* V2IrSi (F-43m): ML-DFT-r2SCAN predicted bandgap 0.00 eV
* Rb2U2SnSe6 (C2/m): ML-r2SCAN+rVV10 predicted bandgap 0.36 eV
* CeCoN (P4_2/mmc): ML-DFT-r2SCAN predicted bandgap 0.00 eV
* NaRa3AuO6 (Pm): ML-DFT-r2SCAN predicted bandgap 2.15 eV